Surrogate-model predictions for real and hypothetical materials (not first-principles results)

crystal & symmetry & theory & incompressibility K [GPa] \\
\hline
Sr₄UTe₃ & I4/mmm & ML-r²SCAN+rVV10 & 35 \\
NiLa2RuO8 & Cmmm & ML-r²SCAN & 129 \\
Sr₃PbH₂ & Cmcm & ML-r²SCAN & 28 \\
SiSe₃ & Pc & ML-r²SCAN+rVV10 & 13 \\
Mg₄Ru₃Zn & Pmm2 & ML-r²SCAN & 97 \\
Na₂Nb₈Si₂O₂₇ & C2/m & ML-r²SCAN & 136 \\
LaCo₃As₄Ir₃ & R3̄m & ML-r²SCAN & 170 \\
ZrTi2Ni4As4 & Pm & ML-r²SCAN & 147 \\
Li2TiSiO5 & P4/nmm & ML-r²SCAN & 109 \\
Ta₄ReSi₂Pt & P3m1 & ML-r²SCAN & 237 \\
Si₂Te₃Se & P6̄m2 & ML-r²SCAN+rVV10 & 15 \\
HfGe₅ & Cmcm & ML-r²SCAN+rVV10 & 82 \\